These calculated values have been blurred a little, so none is exact

| compound | symmetry | system | method | remark | result |
|---|---|---|---|---|---|
| monoclinic HfO2 | - | La replacing a Hf atom beside In at a Hf site | approximate HSE06 | - | energy gain upon In_Hf(-1) + La_Hf(-1) → In_Hf–La_Hf(-2) 0.18 eV |
| ZnO | P63mc | +4 state of the interstitial Si atom, wurtzite | approximate HSE06 | - | migration energy (within the (0 0 1) plane) 2.46 eV |
| wurtzite AlN | - | Zr at a site normally held by Al with the N_i defect as its nearest neighbour | approximate HSE06 | - | complex binding energy with E_F at mid-gap 1.6 eV |
| β-Si3N4 | P63/m | Al_Si-Mg_Si complex | approximate HSE06 | - | 0/-1 charge-state transition energy above the VBM 0.52 eV |
| cubic AlAs | - | V_Al-H_i pair | approximate HSE06 | v_Al–H_i can rearrange into a lower defect; v_Al(+1) can rearrange into a lower defect; v_Al can rearrange into a lower defect | binding energy (Fermi level at the valence band's top) 1.2 eV |
| bulk hexagonal BN | - | carbon replacing a boron atom paired with magnesium substituting for boron | approximate HSE06 | - | pair binding energy at total charge 0 1.64 eV |
| SnO2 | P42/mnm | Hf migration by the vacancy mechanism, rutile, on Sn's site, paired with a vacancy of Sn, charge -4 | approximate r2SCAN | r2SCAN's barrier changed by -0.36 eV from the smaller supercell to the larger, so it may not be converged in the cell's size | rate-limiting migration barrier (along [0 0 1]) 2.98 eV |
| 4H-SiC | - | Si vacancy beside F in place of one C atom | approximate HSE06 | v_Si can rearrange into a lower defect | binding energy of the complex formed via F_C(+2) + v_Si(0) → F_C–v_Si(+2) 3.9 eV |
| α-quartz SiO2 | - | 1NN complex of a vacancy left by a missing Si atom with substitutional S on the O site | approximate HSE06 | - | E(+2/0) − E_VBM 3.51 eV |
| rock-salt MgO | - | Ga_Mg-Li_Mg pair | approximate HSE06 | - | E_B (neutral) 5.69 eV |
| YF3 | Pnma | Na migration by the interstitial mechanism, orthorhombic, charge +1 | approximate r2SCAN | - | kinetic barrier to long-range diffusion (along [0 1 0]) 1.12 eV |
| bixbyite In2O3 | Ia-3 | nearest-neighbour pair of substitutional W on the In site and substitutional N on the O site | approximate HSE06 | - | pair binding energy at total charge +2 2.13 eV |
| zinc-blende InP | F-43m | Be_In-S_P complex | approximate HSE06 | - | binding energy with the Fermi level at mid-gap 0.2 eV |
| zinc-blende GaAs | - | Se_As + V_As complex with charge -2 | approximate r2SCAN | - | activation energy for migration (in all three dimensions) 2.78 eV |
| zinc-blende GaSb | F-43m | Ga monovacancy immediately neighbouring Si occupying one Sb site | approximate HSE06 | Si_Sb–v_Ga can rearrange into a lower defect | binding energy of the neutral pair -0.31 eV |
| diamond | - | S at a site normally held by C directly beside S occupying one C site | approximate HSE06 | S_C–S_C(+3) may not be converged | +3/+2 level relative to the VBM 0.37 eV |
| SnO | P4/nmm | migration of interstitial Cr, tetragonal, charge +1, unpaired electrons: 3 | approximate HSE06 | If the spin changes on the way, to 5 unpaired electrons, the barrier in r2SCAN could be as low as 1.24 eV; If the spin changes on the way, to 5 unpaired electrons, the barrier in HSE06 could be as low as 1.06 eV | kinetic barrier to long-range diffusion (within the (0 0 1) plane) 1.75 eV |
| wurtzite GaN | - | 1NN complex of a vacant Ga site with the Cd_Ga substitutional defect | approximate HSE06 | Cd_Ga–v_Ga(+2) can rearrange into a lower defect; the host may rearrange around Cd_Ga–v_Ga(+2); Cd_Ga–v_Ga can rearrange into a lower defect | binding energy when E_F lies at the valence band's top 1.93 eV |
| cubic Y2O3 | - | Hf_Y-V_O pair | approximate HSE06 | - | binding energy (positive if they attract) (Fermi level at the host's own trapped hole's level) -0.47 eV |
| θ-Al2O3 | C2/m | complex of the V_Al defect and a single Ga atom replacing Al at nearest-neighbour separation | approximate HSE06 | - | position of the +1/0 level above the VBM -0.09 eV |
| In0.5Ga0.5As, with In and Ga in alternate (001) planes (the real alloy is mostly random) | - | vacant Ga site beside a Be atom occupying a Ga site | approximate HSE06 | Be_Ga–v_Ga(0) can rearrange into a lower defect; the host may rearrange around Be_Ga–v_Ga(0); Be_Ga–v_Ga can rearrange into a lower defect; v_Ga can rearrange into a lower defect | binding energy (positive if they attract) (Be_Ga(-1) + v_Ga(-1) + 2 h⁺ → Be_Ga–v_Ga(0)) 0.46 eV |
| monoclinic Ga2O3 | - | substitutional Fe on the Ga site as a nearest neighbour of substitutional Li on the Ga site | approximate HSE06 | - | transition level above valence band (-1/-2) 1.88 eV |
| diamond-cubic Ge | Fd-3m | P substituting for Ge paired with an extra, interstitial H atom | approximate HSE06 | - | binding energy with the Fermi level at mid-gap 0.71 eV |
| wurtzite BeO | - | Ga on the Be site paired with a Be vacancy [-1] | approximate r2SCAN | - | rate-limiting migration barrier (within the (0 0 1) plane) 2.14 eV |